Estimates, from a fitted model

For each compound: ML-estimated Debye characteristic temperature [kelvin]; ML-estimated melting point [K]; ML-estimated volume per atom [Å³ per atom]; ML-estimated thermal conductivity [W/(m K)]
Ir3Gd7 (P63mc, no. 186) is 172 1456 26.0 2.83
AlPt2Ni is 323 1702 13.48 28.4
Er2Fe3As7Pd9 is 234 1240 16.05 5.4
GdFe2Pt2C is 275 1667 14.60 6.6
CsNa2I4 (I-4, no. 82) is 103 649 43.6 0.415
In0.66Fe0.34Sb is 211 832 24.7 6.9
Ni0.4Mg0.6O is 745 2395 9.25 13.8
Zr3Si0.88Ge0.12C2 is 586 2686 14.87 25.6
LaSe2Rh2 is 251 1629 19.41 6.2
NiZnAs is 288 1121 14.65 21.7
Ag3AlSr3N4 is 299 1397 17.14 1.71
Sc5Ni24 (I-43m) is 426 1688 12.75 41.0
Cr2SrP2 is 345 1691 18.16 18.5
Al16.24Ga4.06V2 is 397 1023 16.42 18.2
TaAu is 259 2074 17.28 36.5
YW4 is 301 2887 18.23 34.5
Cr3K2P3 is 279 1382 20.4 5.00
Ti2Sr2As2CF2 is 292 1645 17.97 2.22
InAs0.82Sb0.18 is 236 1038 29.0 7.6
Au0.1Pd0.9Te2 is 207 989 24.2 15.4
SrPtAs3 is 249 1285 21.5 8.8